Surrogate-model predictions

## C54 TiSi₂, diffusion of silicon-site cobalt via silicon vacancies
ML-predicted DFT-r2SCAN results
migration barrier: 1.16 eV

## bcc Ta, diffusion of tantalum-site sulfur via tantalum vacancies
estimated DFT-r2SCAN results
migration barrier: 1.12 eV

## wurtzite AlN, Gaᵢ diffusion, charge state -1
ML-estimated DFT-r2SCAN results
migration barrier: 1.37 eV

## Sc2O3 (space group Ia-3), As migration by the interstitial mechanism, bixbyite, charge -1
ML-estimated DFT-r2SCAN results
migration barrier: 1.41 eV

## fluorite-type CoSi₂, diffusion of cobalt-site nickel via cobalt vacancies
surrogate DFT-r2SCAN results
migration barrier: 2.56 eV

## rock-salt MgO, Clᵢ diffusion, charge state +1
ML-estimated DFT-r2SCAN results
migration barrier: 1.62 eV

## wurtzite GaN, Feᵢ diffusion, charge state 0
ML-DFT-HSE06 results
migration barrier: 0.91 eV

## Cu2O (space group Pn-3m), Sb migration by the interstitial mechanism, cuprite, charge +1
estimated DFT-HSE06 results
migration barrier: 0.52 eV

## ordered zinc-blende In₀.₅Ga₀.₅As, Wᵢ diffusion, charge state 0
ML-predicted DFT-r2SCAN results
migration barrier: 0.8 eV

## zinc-blende InP, diffusion of phosphorus-site sulfur via phosphorus vacancies, charge state -2
estimated DFT-r2SCAN results
migration barrier: 2.4 eV

## tetragonal SnO, Taᵢ diffusion, charge state +2
ML-predicted DFT-HSE06 results
migration barrier: 1.27 eV

## zinc-blende AlAs, diffusion of aluminum-site calcium via aluminum vacancies, charge state -4
ML-DFT-r2SCAN results
migration barrier: 2.11 eV

## ordered crystalline InGaZnO₄, Arᵢ diffusion, charge state 0
ML-DFT-r2SCAN results
migration barrier: 0.91 eV

## wurtzite ZnO, diffusion of oxygen-site carbon via oxygen vacancies, charge state +2
ML-DFT-HSE06 results
migration barrier: 1.71 eV

## orthorhombic NiSi, diffusion of silicon-site copper via silicon vacancies
surrogate DFT-r2SCAN results
migration barrier: 1.71 eV

## Ge (space group Fd-3m), Co migration by the interstitial mechanism, diamond-cubic, charge 0
estimated DFT-r2SCAN results
migration barrier: 0.14 eV

## zircon-type ZrSiO₄, diffusion of oxygen-site sulfur via oxygen vacancies, charge state +2
surrogate DFT-r2SCAN results
migration barrier: 2.45 eV

## Ga2O3 (space group C2/m), Pt migration by the interstitial mechanism, β-phase, charge +1
estimated DFT-r2SCAN results
migration barrier: 0.57 eV

## C (space group Fd-3m), Ti migration by the interstitial mechanism, diamond-cubic, charge +1
ML-predicted DFT-r2SCAN results
migration barrier: 1.93 eV

## 4H-SiC, Caᵢ diffusion, charge state +2
estimated DFT-r2SCAN results
migration barrier: 2.39 eV

## zinc-blende GaSb, Bᵢ diffusion, charge state 0
ML-predicted DFT-r2SCAN results
migration barrier: 0.66 eV

## YF3 (space group Pnma), Ga migration by the interstitial mechanism, orthorhombic, charge +1
surrogate DFT-r2SCAN results
migration barrier: 0.92 eV

## corundum Al₂O₃, Cᵢ diffusion, charge state +2
ML-estimated DFT-r2SCAN results
migration barrier: 2.9 eV

## α-quartz SiO₂, Nᵢ diffusion, charge state +3
ML-predicted DFT-r2SCAN results
migration barrier: 1.35 eV